# Output of a DFT surrogate for known or invented materials

## Pbcn Mo2C(111) on Fm-3m CaS(100)
ML-r2SCAN+rVV10 with HSE06 band edges results
remark: this method failed a lab check
electron Schottky barrier: 0.66 eV

## orthorhombic BaPd (010)/rhombohedral RbTmO2 (0001), fit 3
ML-r2SCAN+rVV10 with HSE06 band edges results
remark: this method failed a lab check; 4f levels left out
electron Schottky barrier: 3.98 eV

## tetragonal TaAs (103)/cubic Cs2PbCl6 (100)
ML-r2SCAN+rVV10 with HSE06 band edges results
remark: this method failed a lab check
electron Schottky barrier: 0.42 eV

## cubic NiAl (111)/tetragonal Bi2OS2 (001)
ML-r2SCAN+rVV10 with HSE06 band edges results
remark: this method failed a lab check
electron Schottky barrier: -0.40 eV